{"compound": "sodium lead bromide Na₆PbBr₈", "space_group": "Fm3̄m, No. 225", "system": "(331)-oriented surface, from the bulk band edges", "method": "ML-r2SCAN+rVV10", "E_vac − E_VBM [eV]": 6.2}
{"compound": "La0.5Bi0.5Al0.75In0.25O3/NaTa0.5Sb0.5O3 on SrTiO3(001)", "method": "an ML model of a dielectric-dependent hybrid + SOC", "remark": "this method failed a lab check", "Ev(La₀.₅Bi₀.₅Al₀.₇₅In₀.₂₅O₃) - Ev(NaTa₀.₅Sb₀.₅O₃) [eV]": 0.9}
{"compound": "copper cadmium gallium sulfide CuCdGaS₃", "space_group": "Cm, No. 8", "system": "N(S) center", "method": "ML-r2SCAN with HSE06 band edges", "remark": "further charges may be stable", "E(0/-) - E_VBM [eV]": 0.2}
{"compound": "Fddd TiGe2(111) on Imma MgB7(011), fit 3", "method": "ML-r2SCAN+rVV10", "remark": "this method failed a lab check", "ideal work of separation [J m-2]": 2.3}
{"compound": "CdTe (110) covered by NaCl (110)", "method": "ML-r2SCAN+rVV10 with HSE06 band edges", "Ev(NaCl) - Ev(CdTe) [eV]": -3.0}
{"compound": "scandium thorium oxide Sc₄ThO₈", "space_group": "C2/m, No. 12", "method": "ML-r2SCAN meta-GGA", "electronic dielectric permittivity εel (r2SCAN meta-GGA)": 4.1}
{"compound": "CoAl (110)/rutile-structured RuO₂ (110) stack", "method": "ML-r2SCAN+rVV10", "remark": "this method failed a lab check", "ideal work of separation [J m-2]": 2.8}
{"compound": "WCu₂Se₄ bilayer", "method": "ML-r2SCAN+rVV10", "remark": "this method failed a lab check", "W_sep [J m-2]": 0.31}
{"compound": "Bi (0001)/orthorhombic perovskite-structured CaTiO₃ (100) stack", "method": "ML-r2SCAN+rVV10 with HSE06 band edges", "electron injection barrier [eV]": 0.5}
{"compound": "TaSi₃Ag₆Au₃S₁₃", "space_group": "R3, No. 146", "system": "(101̄1)-oriented surface", "method": "an ML model of the study of adsorption in HSE06 (starting from r2SCAN's structures)", "E_ads of CO (HSE06) [eV]": -0.6}
{"compound": "sodium indium phosphide NaInP₂", "space_group": "P4̄2₁m, No. 113", "system": "La(Na) center", "method": "ML-r2SCAN+rVV10 with HSE06 band edges", "remark": "further charges may be stable", "E(+/0) - E_VBM [eV]": 1.5}
{"compound": "a-B₇₄N₂₆ (density 2.467 g/cm³)", "method": "ML-r2SCAN+rVV10", "remark": "a learned potential made the glass", "elastic modulus [GPa]": 327}
{"compound": "Fe2ScInO", "space_group": "P4/mmm", "method": "ML-r2SCAN meta-GGA", "shear modulus [GPa]": 62}
{"compound": "yttrium lutetium hafnium nitride YLuHfN₃", "space_group": "Immm, No. 71", "system": "(015)-oriented surface", "method": "ML-RPBE", "adsorption energy of CO calculated with the RPBE functional [eV]": -0.9}
{"compound": "AlSb on amorphous ZrO2", "method": "ML-r2SCAN meta-GGA", "remark": "a learned potential made the glass; this method failed a lab check", "EWF [eV]": 3.7}
{"compound": "CoNiIr intermetallic", "space_group": "Imm2, No. 44", "system": "(011)-oriented surface", "method": "ML-r2SCAN meta-GGA", "E_vac − EF [eV]": 4.8}
{"compound": "Na2ZrSeTe2", "space_group": "P1", "method": "ML-HSE06 hybrid DFT", "estimated VBM–CBM gap [eV]": 1.3}
{"compound": "titanium thallium tin sulfide TiTl₄Sn₅S₁₄", "space_group": "P3̄, No. 147", "system": "V(Ti) center, at the chemical potential limit most favorable to the defect", "method": "ML-r2SCAN+rVV10 with HSE06 band edges", "remark": "further charges may be stable", "formation energy (EF = Eg/2) [eV]": 1.3}
{"compound": "AgInS2", "space_group": "I-42d", "system": "interstitial H", "method": "ML-HSE06 hybrid DFT", "remark": "further charges may be stable", "E(+/0) - E_VBM [eV]": 1.5}
{"compound": "a-SiO₂/a-HfO₂ heterostructure with a ternary oxide interlayer of 50 cation% La and 50 cation% Zr", "method": "ML-r2SCAN meta-GGA", "remark": "a learned potential made the glass; this method failed a lab check; the HfO2 is largely crystalline", "threshold voltage shift [V]": -0.40}
{"compound": "Ba₀.₅Pb₀.₅SnO₃–LaGa₀.₇₅Sc₀.₂₅O₃ heterointerface, (001) orientation, at the in-plane lattice constant of BiScO₃", "method": "an ML model of a dielectric-dependent hybrid + SOC", "remark": "this method failed a lab check", "Ec(LaGa₀.₇₅Sc₀.₂₅O₃) - Ec(Ba₀.₅Pb₀.₅SnO₃) [eV]": 3.0}
{"compound": "Ti3SiC2 on O-terminated diamond(001)", "method": "ML-r2SCAN with HSE06 band edges", "remark": "this method failed a lab check", "electron injection barrier [eV]": 3.7}
{"compound": "Sc₂(HPO₃)₃", "space_group": "Cm, No. 8", "system": "at T = 300 K", "method": "ML-r2SCAN meta-GGA", "isotope-pure lattice thermal conductivity (LTC) [W m⁻¹ K⁻¹]": 2.2}
{"compound": "Sc₃Zn₂In₃Rh₈ intermetallic", "space_group": "Cmmm, No. 65", "method": "ML-r2SCAN meta-GGA", "K0 [GPa]": 168}
{"compound": "Nb₃Pt/SiGe (001) interface", "method": "ML-r2SCAN with HSE06 band edges", "remark": "this method failed a lab check", "electron injection barrier [eV]": 0.6}
{"compound": "CaMg2(PO4)2", "space_group": "P-3", "method": "ML-r2SCAN meta-GGA", "static k value": 6.3}
{"compound": "Hf2N", "space_group": "P42/mnm", "system": "(101) surface", "method": "ML-r2SCAN meta-GGA", "E_vac − EF [eV]": 3.2}
{"compound": "Mg2La on InP(110)", "method": "ML-r2SCAN meta-GGA", "interfacial energy γ [J m-2]": -1.5}
{"compound": "nickel monotelluride (NiTe)", "space_group": "P6₃/mmc, No. 194", "method": "ML-r2SCAN meta-GGA", "resistivity ρ at 300 K [μΩ·cm]": 23}
{"compound": "fcc platinum", "system": "dilute Al impurity", "method": "ML-r2SCAN meta-GGA", "solution energy relative to the elemental solute [eV]": -3.0}
{"compound": "titanous fluoride (TiF₃)", "space_group": "C2/c, No. 15", "method": "ML-r2SCAN+U and HSE06", "optical dielectric constant": 2.3}
{"compound": "Sr₂MoWN₄O₂", "space_group": "P3̄m1, No. 164", "method": "ML-r2SCAN0", "optical dielectric constant": 6.8}